Machine-learning estimates, not calculations

Task: estimate the surrogate DFT-HSE06 result for Sc on Hf's site next to Ta on Hf's site in HfO2 (space group Pca21).
Answer: binding energy E_b for (Sc_Hf-Ta_Hf)^{6-} from Sc_Hf^{1-} + Ta_Hf^{5-} (energy cost of separating the pair) -0.54 eV